Machine-learning estimates, not calculations

I4/mmm Pa(110) on a P6_3/mcm Y5Si3(10-10) substrate
functional: ML-r2SCAN+rVV10
work of separation W_sep: 2.88 J/m²

P-6m2 WC(10-11) on a P4_2/mnm CoF2(100) substrate
functional: ML-r2SCAN+rVV10
remark: this method failed a lab check: work of separation
work of separation W_sep: 1.96 J/m²

Fm-3m Ag(110) on an I4/mmm Tb2O2Te(103) substrate
functional: ML-r2SCAN+rVV10
remark: this method failed a lab check: work of separation
work of separation W_sep: 1.02 J/m²

TiN(001) bonded to Li2O(111)
functional: ML-r2SCAN+rVV10
remark: this method failed a lab check: a work of adhesion's change between two substrates
work of separation W_sep: 0.86 J/m²

Pnma Co2Si(100) on P4/mmm TaRu(101)
functional: ML-r2SCAN+rVV10
work of separation W_sep: 5.01 J/m²

R-3m PtCoO2(0001) on an I-42d CuBS2(110) substrate
functional: ML-r2SCAN+rVV10
remark: this method failed a lab check: work of separation
work of separation W_sep: 3.04 J/m²

Fm-3m BaF2(110) on R-3m CsICl2(01-12)
functional: ML-r2SCAN+rVV10
work of separation W_sep: 0.18 J/m²

P6_3/mmc PdTe(10-10) on a R3m CsGeI3(11-20) substrate
functional: ML-r2SCAN+rVV10
remark: this method failed a lab check: work of separation
work of separation W_sep: 0.3 J/m²

Pm-3m YbHg(110) on Fm-3m Co2FeAl(110)
functional: ML-r2SCAN+rVV10
work of separation W_sep: 2.42 J/m²

Fm-3m CsF(100) on Fm-3m CaS(100)
functional: ML-r2SCAN+rVV10
work of separation W_sep: 0.69 J/m²

F-43m TiCoSb(110) on a P2_1/c SrBiO3(10-1) substrate
functional: ML-r2SCAN+rVV10
work of separation W_sep: 3.53 J/m²

Au(001) on BaF2(111) (fluorite structure)
functional: ML-r2SCAN+rVV10
remark: this method failed a lab check: a work of adhesion's change between two substrates
work of separation W_sep: 0.49 J/m²

Fm-3m LaTe(100) on a R-3m YOF(0001) substrate
functional: ML-r2SCAN+rVV10
remark: this method failed a lab check: work of separation
work of separation W_sep: 0.52 J/m²

Cmcm HfSi2(021) on a Fm-3m Co(110) substrate
functional: ML-r2SCAN+rVV10
work of separation W_sep: 4.31 J/m²

Pm-3m TiRu(111) on a Pm-3m TbHg(111) substrate
functional: ML-r2SCAN+rVV10
work of separation W_sep: 3.62 J/m²

I4/mcm W5Si3(101) on a Cmc2_1 Mg2PN3(100) substrate
functional: ML-r2SCAN+rVV10
remark: this method failed a lab check: work of separation
work of separation W_sep: 2.03 J/m²